{"compound": "Nd10S19", "space_group": "P42/n, no. 86", "system": "Br at the S position", "method": "ML-r2SCAN with HSE06 band edges", "remark": "further charges may be stable; 4f levels left out", "donor level (+/0) above Ev [eV]": 1.18}
{"compound": "NiAl(110)/1L-GaTe junction", "method": "ML-r2SCAN+rVV10", "unrelaxed work of separation W_sep [J/m2]": 0.54}
{"compound": "Al2ZnSiAs4(001) slab", "space_group": "I-4, no. 82", "method": "an ML model of the study of adsorption in HSE06+D4 (starting from r2SCAN's structures)", "ΔE_H* (HSE06+D4) [eV]": -0.14}
{"compound": "SnCuRu2(120) slab", "space_group": "Pbcm, no. 57", "method": "ML-RPBE", "DFT-RPBE adsorption energy E_ads of H [eV]": -0.56}
{"compound": "SiO2/HfO2 (amorphous, oxide dipole layer with Ga/Sr = 75/25)", "method": "ML-r2SCAN", "remark": "a learned potential made the glass; this method failed a lab check; the HfO2 is largely crystalline", "shift in threshold voltage [V]": -0.316}
{"compound": "amorphous Fe34P25Y21Hf20 oxide", "method": "ML-r2SCAN+rVV10", "remark": "a learned potential made the glass", "formation energy per atom [eV per atom]": -3.02}
{"compound": "Ag3VS3O12", "space_group": "Cm, no. 8", "method": "ML-HSE06", "estimated band gap [eV]": 2.88}
{"compound": "MgSrTe2", "space_group": "I4/mcm, no. 140", "system": "K at the Mg position", "method": "ML-r2SCAN+rVV10 with HSE06 band edges", "remark": "further charges may be stable", "acceptor level (0/−) above Ev [eV]": 0.27}
{"compound": "crystalline AlMo on amorphous ZrO2", "method": "ML-r2SCAN", "remark": "a learned potential made the glass", "unrelaxed work of separation [J/m2]": 2.67}
{"compound": "SrBaAs", "space_group": "P21/m, no. 11", "method": "ML-PBEsol + spin-orbit coupling", "ρ(300 K) [μΩ·cm]": 73}
{"compound": "Fr3LiF4", "space_group": "C2/m", "method": "ML-HSE06", "estimated band gap [eV]": 6.64}
{"compound": "amorphous Ni75B9Na7Hf9", "method": "ML-r2SCAN", "remark": "a learned potential made the glass; the modulus is about 15% above a fully relaxed glass's", "modulus of elasticity in tension [GPa]": 103}